Machine-learning estimates for real and hypothetical materials:

formula  space group  case  functional  remark  result
ScNi2Ga on diamond(110)  -  -  ML-r2SCAN with HSE06 band edges  this method failed a lab check  n-type barrier height 4.21 eV
orthorhombic Co2Mg3NiSi9  Cmcm, orthorhombic  -  ML-r2SCAN  -  predicted energy gap 0.00 eV
interface between crystalline TaTi and alumina  -  -  ML-r2SCAN  a learned potential made the glass; this method failed a lab check  effective workfunction Φ_eff 3.81 eV
barium selenide (100) on strontium oxide (100), coincidence cell 2  -  -  ML-r2SCAN+rVV10  this method failed a lab check  work of separation per unit area 0.44 J m-2
amorphous Hf0.7Ga0.3O1.85 on monolayer WS2  -  -  ML-r2SCAN with hybrid band edges  a learned potential made the glass; this method failed a lab check  conduction band discontinuity (Hf0.7Ga0.3O1.85 minus WS2) 1.49 eV
monoclinic silicon arsenide  C2/m, monoclinic  Bi dopant on an As site, in the growth environment that most promotes this defect  ML-r2SCAN+rVV10 with HSE06 band edges  further charges may be stable  midgap formation energy 0.33 eV
monoclinic AgMoO5P  C2/c, monoclinic  -  ML-r2SCAN+U  -  effective mass of holes 1.08 m₀
gallium arsenide (111)B with a Sr3BiN(110) overlayer, coincidence cell 2  -  -  ML-r2SCAN+rVV10 with HSE06 band edges  -  valence-band edge of Sr3BiN above that of GaAs 0.17 eV